| formula | space group | method | ΘD [K] |
|---|---|---|---|
| Pt2LaInO4 | P-3m1 | ML-r2SCAN | 280 |
| Sc2Ge | P-62m | ML-r2SCAN | 425 |
| Ir8Te2C | C2/m | ML-r2SCAN | 264 |
| Sc5Pd6Ge6 | Amm2 | ML-r2SCAN | 374 |
| La2Al3Zn3 | Pm | ML-r2SCAN | 322 |
| Rh8Ge3PSe4 | R-3m | ML-r2SCAN | 322 |
| Zr4MoC5 | R-3m | ML-r2SCAN | 725 |
| CaYGe3 | Cmcm | ML-r2SCAN | 257 |
| ordered Ba0.25Sr0.25Ca0.5F2 | I-4 | ML-r2SCAN | 323 |
| La2Zn3SiAl4 | P-4m2 | ML-r2SCAN | 368 |
| LaAgSeS | Cmm2 | ML-r2SCAN | 249 |
| ZrCrIn3Ga6Si6As3 | I4/mmm | ML-r2SCAN | 336 |